cubic HfCo<sub>2</sub>Ge (Fm-3m) by ML-DFT-r2SCAN → bulk modulus 191 GPa
tetragonal Ga<sub>32</sub>Zr<sub>14</sub>HfLu<sub>2</sub>Y<sub>7</sub> (I4/mmm) by ML-DFT-r2SCAN → plasma frequency 2.56 eV
orthorhombic Pd<sub>3</sub>Nb<sub>2</sub>Se<sub>8</sub> (Pbam), missing palladium atom by ML-r2SCAN with HSE06 band edges (remark: further charges may be stable) → transition level above valence band (0/-1) 0.63 eV
In3Cu30Ge5Ir2 (Pmm2), Ge and Cu on each other's sites, charge: 0 by ML-DFT-r2SCAN → energy to exchange two nearby atoms 0.23 eV